Learned estimates of DFT results for known or invented materials.

Ca₅NbN₄F₂ [Amm2, #38]
functional: ML-DFT-r2SCAN
stiffness matrix element C33: 115 GPa